Predictions of a model fitted to DFT for real and hypothetical materials (not calculations)

ML-r2SCAN on a learned potential's paths run on MgMn12Al7S (No. 38), S interstitial migration, path: the easiest finished: migration energy barrier = 1.13 eV